Compound	Symmetry	Case	Functional	Remark	Result
ZnPt(BO3)2	R-3, rhombohedral	for T = 300 K	ML-r2SCAN	-	lattice thermal conductivity κ_pure of isotopically pure material 16.0 W m⁻¹ K⁻¹
BaCaMnS3	P-1, triclinic	-	ML-r2SCAN and r2SCAN+rVV10	-	total (electronic + ionic) dielectric constant 11.5
Fm-3m ScSe(100) on P-43m Cu3TaTe4(100)	-	-	ML-r2SCAN+rVV10 with HSE06 band edges	this method failed a lab check	electron Schottky barrier 0.32 eV
amorphous Mg0.71Si0.29O1.29	-	-	ML-r2SCAN+rVV10	a learned potential made the glass	mass per unit volume 2.90 g cm⁻³
WO3N2H4 (01-11)	P3_221, trigonal	-	ML-r2SCAN	-	ionization potential (IP) 6.95 eV
amorphous Si53B38O9 at 2.595 g/cm³	-	-	ML-r2SCAN+rVV10	a learned potential made the glass	E 165 GPa
Al0.6875In0.3125N/Al0.8125In0.1875N heterostructure grown on AlN(0001)	-	-	ML-HSE06 + spin-orbit coupling	this method failed a lab check	band offset VBM(In0.3125Al0.6875N) − VBM(In0.1875Al0.8125N) 0.31 eV
cubic CdSe(110) grown on tetragonal Bi2O2Se(112)	-	-	ML-r2SCAN+rVV10	this method failed a lab check	work of separation 0.55 J m-2
SrPb2VF8	Cmmm, orthorhombic	-	ML-HSE06	-	estimated bandgap energy 2.66 eV
Bi2Si3O9	P6_3/m, hexagonal	-	ML-r2SCAN	-	direction-averaged coefficient of linear thermal expansion (CLTE) at 300 K 4.8 ×10⁻⁶ K⁻¹
Rb2AgNbS4	Fddd, orthorhombic	P at the S position	ML-HSE06	further charges may be stable	charge-state transition level (-/0) referenced to the VBM 1.45 eV
Lu4C3	I-43d	-	ML-HSE06	-	E_form -0.45 eV per atom
Ca2PbUSe6	R3, rhombohedral	-	ML-r2SCAN+rVV10	-	estimated bandgap energy 0.74 eV
rankinite (Ca3Si2O7)	-	-	ML-r2SCAN	without LO-TO splitting	highest Γ-point phonon frequency 1063 1/cm
Ba2Al10O17	P-1	neutral Ba vacancy, Ba-rich	ML-r2SCAN	-	formation enthalpy 10.79 eV
Mg2TiO4	I4/mmm, tetragonal	O vacancy (V_O) diffusion, ion charge: -2, path: the easiest	ML-r2SCAN on a learned potential's paths	-	migration barrier 0.63 eV